| Compound | Method | Remark | Static dielectric constant |
|---|---|---|---|
| glassy (TeO2)0.9(GeO2)0.1 | ML-DFT (r2SCAN) | a learned potential made the glass | 21 |
| amorphous P42Ta40Mo18 oxide | ML-DFT (r2SCAN) | a learned potential made the glass | 12 |